{"formula": "non-crystalline Si24As44Te32 (at.%)", "xc": "ML-r2SCAN+D3", "remark": "a learned potential made the glass", "formation energy [eV/atom]": 0.06}